Ca3GeO [Pm-3m], point defect La_{Ca}
functional: ML-r2SCAN with HSE06 band edges
remark: further charges may be stable
transition level above valence band (+1/0): 0.42 eV

Sc2Mn4Cu3C3 [C2/c]
functional: ML-r2SCAN meta-GGA
plasma frequency: 1.58 eV

Ca4InCu3As5O16(011) surface [Immm], from the bulk band edges
functional: ML-HSE06 hybrid DFT
ionization energy: 5.74 eV

V15WC8 [Cm]
functional: ML-r2SCAN meta-GGA
energy of formation: -0.50 eV/atom

antimony tetroxide [C2/c], for T = 300 K
functional: ML-r2SCAN meta-GGA
isotopically pure lattice thermal conductivity: 9.9 W/(m K)

V2PtSi(100) surface [Ama2]
functional: ML-r2SCAN meta-GGA
work function: 4.30 eV

Sb2Se3 [P21/c], interstitial Sb
functional: ML-r2SCAN+rVV10 with HSE06 band edges
remark: further charges may be stable
transition level above valence band (+1/0): 1.21 eV

melt-quenched amorphous Ta2O5-HfO2-Al2O3 (35.6 mol% Ta2O5 and 15.9 mol% Al2O3, balance HfO2)
functional: ML-r2SCAN+rVV10
remark: a learned potential made the glass
formation energy: -3.27 eV/atom